Estimated by a model fitted to DFT

[ML-predicted r²SCAN+rVV10] C2/m NbAs2(001) on I4/mmm Mn2Au(001): W_sep = 3.17 J/m^2
[ML-predicted r²SCAN+rVV10] P-3m1 Ti2O(10-10)/P42/mnm MoO2(100) stack: W_sep = 4.51 J/m^2
[ML-predicted r²SCAN+rVV10] C2/m NbTe2(20-1) on I41/amd ScPO4(110) (remark: this method failed a lab check: work of separation): W_sep = 0.22 J/m^2
[ML-predicted r²SCAN+rVV10] Pna21 ZnGeN2(010)/F-43m GaP(100) stack: W_sep = 1.94 J/m^2
[ML-predicted r²SCAN+rVV10] Pm-3m PdCu3(100)/Pnma TiSi(110) stack: W_sep = 3.31 J/m^2
[ML-predicted r²SCAN+rVV10] Pnma P2O5(100)/Fd-3m Si(100) stack: W_sep = 0.41 J/m^2
[ML-predicted r²SCAN+rVV10] Pm-3m VIr3(110)/Fd-3m SrPd2(110) stack: W_sep = 3.96 J/m^2
[ML-predicted r²SCAN+rVV10] F-43m CdS(100)/P63/mmc YCuO2(11-20) stack: W_sep = 1.04 J/m^2
[ML-predicted r²SCAN+rVV10] P63/mmc Zn(0001)/Pnnm CuSe2(001) stack: W_sep = 0.96 J/m^2
[ML-predicted r²SCAN+rVV10] P63/mmc Tm(10-10)/P4/nmm CaHBr(001) stack (remark: this method failed a lab check: work of separation): W_sep = 0.51 J/m^2
[ML-predicted r²SCAN+rVV10] Pnma Cr3C2(101)/R-3m PtCoO2(01-12) stack: W_sep = 3.35 J/m^2
[ML-predicted r²SCAN+rVV10] Fm-3m Fe3Al(100) on F-43m BeTe(110) (remark: this method failed a lab check: work of separation): W_sep = 1.51 J/m^2
[ML-predicted r²SCAN+rVV10] Im-3m Cr(110)/P63/mmc TiSe(10-10) stack: W_sep = 2.34 J/m^2
[ML-predicted r²SCAN+rVV10] Pm-3m NdHg(111)/P4/nmm BiOCl(001) stack (remark: this method failed a lab check: work of separation): W_sep = 1.1 J/m^2
[ML-predicted r²SCAN+rVV10] Pm-3m ThRh3(111)/Imma BaAg2(011) stack: W_sep = 1.96 J/m^2
[ML-predicted r²SCAN+rVV10] I4/mmm ZrAl3(101)/P-4m2 CdZnTe2(100) [zincblende (110)] stack (remark: this method failed a lab check: work of separation): W_sep = 1.11 J/m^2